Estimates, from a fitted model

Each compound, then its ML-estimated coefficient of thermal conductivity [W/(m K)]
Co2GdGe = 14.0
La$_{2}$Nb$_{2}$S$_{3}$Sn = 6.9
Cl$_{7}$GaTe = 0.77
CaScO(BiO3) = 1.70
Si$_{3}$N$_{3.71}$O$_{0.187}$Se$_{0.033}$ = 33.5
Nb$_{4}$NiSe$_{8}$ = 2.27
AgCeS$_{2}$ = 1.06
S$_{6}$SbTl$_{9}$ = 0.384
Ga7PO13 = 4.76
Ag$_{2}$CdSe$_{4}$Sn = 0.80
Ba(PF6)2 = 1.32
HfHo$_{2}$O$_{5}$ = 4.36
MgP$_{2}$Sn = 7.8
Li$_{6}$O$_{8}$SiTe = 2.08
Mg$_{2}$Ge$_{0.16}$Si$_{0.84}$ = 4.27
Fe$_{4}$MgTe$_{7}$ = 1.44